{"formula": "AlNi₁₂Pt₂Au", "sg": "F-43m", "xc": "ML-r2SCAN", "log-log slope of magnetic moment versus volume": 1.12}
{"formula": "Zr₄MoCo", "sg": "Cmmm", "xc": "ML-r2SCAN", "log-log slope of magnetic moment versus volume": 1.94}
{"formula": "VGaMo₃F₁₆", "sg": "P2₁/c", "xc": "ML-r2SCAN+U", "log-log slope of magnetic moment versus volume": 0.03}
{"formula": "Ti₂Fe₂Ni₄C", "sg": "Fm-3m", "xc": "ML-r2SCAN", "log-log slope of magnetic moment versus volume": 1.54}
{"formula": "V₂Fe₃Sc", "sg": "P4/mmm", "xc": "ML-r2SCAN", "log-log slope of magnetic moment versus volume": 1.96}
{"formula": "Mn₁₀Ga₅As₃Pd₆", "sg": "Pm", "xc": "ML-r2SCAN", "log-log slope of magnetic moment versus volume": 0.53}
{"formula": "CuRuSO₆", "sg": "C2/c", "xc": "ML-r2SCAN", "log-log slope of magnetic moment versus volume": 0.14}
{"formula": "Zn₂ZrVO₈", "sg": "Cmmm", "xc": "ML-r2SCAN+U", "log-log slope of magnetic moment versus volume": 0.65}
{"formula": "V₂P₃O₉", "sg": "P6₃/mcm", "xc": "ML-r2SCAN", "log-log slope of magnetic moment versus volume": 0.12}
{"formula": "In₂LiRuO₆", "sg": "Fm-3m", "xc": "ML-r2SCAN", "log-log slope of magnetic moment versus volume": 0.16}
{"formula": "Ca₄CrV₃O₁₂", "sg": "R-3", "xc": "ML-r2SCAN+U", "log-log slope of magnetic moment versus volume": 0.43}
{"formula": "Ba₂CuGe₂O₇", "sg": "P-42₁m", "xc": "ML-r2SCAN", "log-log slope of magnetic moment versus volume": 0.02}
{"formula": "Zr₂Fe₃Ni₃B₄", "sg": "Aem2", "xc": "ML-r2SCAN", "log-log slope of magnetic moment versus volume": 1.89}
{"formula": "Tm2Co2Al", "sg": "Immm", "xc": "ML-r2SCAN", "remark": "4f moments left out", "log-log slope of magnetic moment versus volume": 3.07}
{"formula": "CoNi₂Ga₂Ge", "sg": "Ama2", "xc": "ML-r2SCAN", "log-log slope of magnetic moment versus volume": 2.56}